# A fitted model's guesses for known or invented materials (not first-principles results)

## amorphous Ga47In29Zn24 oxide
ML-r²SCAN+rVV10 results
remark: a learned potential made the glass
formation energy E_f: -1.8 eV atom⁻¹

## amorphous Si44Ba41Al15 oxide
ML-r²SCAN+rVV10 results
remark: a learned potential made the glass
formation energy E_f: -3.2 eV atom⁻¹